Estimates from a network trained on simulations (not first-principles results):

At the ML-hybrid DFT (HSE06) level, NaK2GdTa2O8 (P-3m1) shows an estimated electronic band gap of 5.90 eV. At the ML-r²SCAN with HSE06 band edges level, Sb on P's site in LaSiP3 (P21/c) (in the growth that favours it most) (remark: further charges may be stable) shows a formation energy for E$_F$ in the middle of the band gap of 0.35 eV. According to ML-r²SCAN with HSE06 band edges, a substitutional Cl impurity at the O site in monoclinic zirconium selenite (No. 14) (remark: further charges may be stable) has a (+/0) level relative to the valence band maximum of 2.77 eV. According to ML-r²SCAN+rVV10, GdIrCl6 (C2/m) has an effective mass (holes) of 2.71 m_e.